Calculated results with some random noise added

According to approximate HSE06, Mg on Hf's site next to Sn on Hf's site in monoclinic HfO2 [P21/c] has a reaction energy gain for Mg_Hf(-2) + Sn_Hf(0) → Mg_Hf–Sn_Hf(-2) of 0.59 eV.

According to approximate HSE06, the Mg_In-Mg_In complex in zinc-blende InP [F-43m] (remark: the host may rearrange around Mg_In–Mg_In(0)) has a 0/-2 level relative to the VBM of 0.55 eV.

At the approximate HSE06 level, a complex of C at an Al site and Ca replacing an Al atom in α-Al2O3 shows a binding energy (positive if they attract) (C_Al(+1) + Ca_Al(0) → C_Al–Ca_Al(+1)) of 1.5 eV.

According to approximate r2SCAN, Mg interstitial in the +2 charge state in β-Si3N4 has a migration barrier (along [0 0 1]) of 0.16 eV.

At the approximate HSE06 level, a vacancy of O next to a vacancy of Si in orthorhombic Si2N2O (remark: v_O–v_Si(-3) may not be converged) shows a -2/-3 ionization level above the VBM of 4.2 eV.

At the approximate HSE06 level, the La_Hf-Ti_Hf pair in hafnon, HfSiO4 shows a charge-conserving binding energy for La_Hf(+1) + Ti_Hf(+1) → La_Hf–Ti_Hf(+2) of 0.73 eV.

At the approximate HSE06 level, the nearest-neighbour configuration of substitutional Si on the As site and Se at a site normally held by As in zinc-blende GaAs shows a binding energy (positive if they attract) (between neutral defects) of 1.5 eV.

According to approximate HSE06, Ni(i), q = +2 in rutile TiO2 (unpaired electrons: 2) (remark: By the program's test, r2SCAN's top is a crossing of two electronic states, and not a smooth saddle) has an energy barrier for diffusion (excluding formation) (along [0 0 1]) of 1.26 eV.